Surrogate-model predictions

## 4H-SiC [P63mc], interstitial C next to interstitial K
ML-predicted DFT-HSE06 results
binding energy (neutral defects, energy released on pairing): 2 eV

## CuAu-I ordered InGaAs₂, Cuᵢ-Kᵢ associate, ordered alloy phase
estimated DFT-HSE06 results
binding energy (neutral defects, energy released on pairing): -0.19 eV

## magnesium oxide MgO, I(O)-Zn(Mg) associate
ML-predicted DFT-HSE06 results
binding energy (I(O)⁺ + Zn(Mg)⁰ ⇌ (I(O)-Zn(Mg))⁺, energy released on pairing): 0.78 eV

## zinc telluride ZnTe, Bᵢ migration, q=+3
ML-DFT-HSE06 results
migration barrier: 1.09 eV